Machine-learning estimates, not calculations

Formula; Theory; Remark; Interface separation energy [J m-2]
YSi(111)/NiSb2(110) junction; ML-r2SCAN+rVV10; -; 2.18
Ta2AlC(0001)/Au(111) junction; ML-r2SCAN+rVV10; -; 4.1
YGe(010)/Sr2NBr(10-14) junction; ML-r2SCAN+rVV10; this method failed a lab check: work of separation; 1.47
Pd3Sn(111)/YPt3(100) junction; ML-r2SCAN+rVV10; -; 3.28